{"formula": "Pt2Zn2Si", "sg": "P-3m1", "xc": "ML-r2SCAN meta-GGA", "universal elastic anisotropy index": 0.7}